Machine-learning estimates

When Tl3Mg deposited on a-HfO2 is calculated with ML-r2SCAN (remark: a learned potential made the glass; this method failed a lab check), the effective work function is 3.51 eV.

When Zr3Ti deposited on a-HfO2, with 2 interfacial O atoms per nm² is calculated with ML-r2SCAN (remark: a learned potential made the glass; this method failed a lab check), the effective work function is 3.55 eV.

We ran ML-r2SCAN on AlOs deposited on a-Al2O3 (remark: a learned potential made the glass; this method failed a lab check) and found that its effective work function is 3.93 eV.

We ran ML-r2SCAN on Ba3Sn deposited on a-HfO2 (remark: a learned potential made the glass; this method failed a lab check) and found that its effective work function is 3.22 eV.

We ran ML-r2SCAN on largely disordered LaSr deposited on a-Al2O3 (remark: a learned potential made the glass; this method failed a lab check) and found that its effective work function is 3.20 eV.

We ran ML-r2SCAN on Mn3Hf deposited on a-Al2O3 (remark: a learned potential made the glass; this method failed a lab check) and found that its effective work function is 3.78 eV.

When RuAl on amorphous Al2O3 with 4.5 O/nm² between them is calculated with ML-r2SCAN (remark: a learned potential made the glass; this method failed a lab check), the effective work function is 4.53 eV.

When Y3Al deposited on a-ZrO2, with 7 interfacial O atoms per nm² is calculated with ML-r2SCAN (remark: a learned potential made the glass; this method failed a lab check), the effective work function is 3.50 eV.

We ran ML-r2SCAN on Ti3Mo deposited on a-HfSiO4, with 7 interfacial O atoms per nm² (remark: a learned potential made the glass; this method failed a lab check) and found that its effective work function is 4.01 eV.

When crystalline Nb3YC4 deposited on a-ZrO2, with 2 interfacial O atoms per nm² is calculated with ML-r2SCAN (remark: a learned potential made the glass; this method failed a lab check), the effective work function is 3.58 eV.

When largely disordered MgSr on amorphous ZrO2 is calculated with ML-r2SCAN (remark: a learned potential made the glass; this method failed a lab check), the effective work function is 3.45 eV.

When crystalline Zr3TiN4 deposited on a-Al2O3 is calculated with ML-r2SCAN (remark: a learned potential made the glass; this method failed a lab check), the effective work function is 3.13 eV.